Output of a DFT surrogate for possibly hypothetical materials.

| compound | symmetry | method | static refractive index n(0) |
|---|---|---|---|
| Cs3AcCrNiTe4Se2 | Fddd, no. 70 | ML-r2SCAN+rVV10 shifted to the HSE06 gap | 2.75 |
| PbIrO2Br | Cmcm, no. 63 | ML-r2SCAN shifted to the HSE06 gap | 2.47 |
| copper iron sulfide | P21/m, no. 11 | ML-r2SCAN shifted to the HSE06 gap | 3.29 |
| TlSc2Br6 | C2/m, no. 12 | ML-r2SCAN+rVV10 shifted to the HSE06 gap | 2.44 |